Calculated results with some random noise added

c-Si, F–N complex ($\mathrm{F_{i}}$–$\mathrm{N_{Si}}$) by approximate HSE06 -> binding energy E$_b$ (isolated defects minus complex) for ($\mathrm{N_{Si}}$–$\mathrm{F_{i}}$)$^{×}$ from $\mathrm{N_{Si}}$′ + $\mathrm{F_{i}}^{•}$ 2.11 eV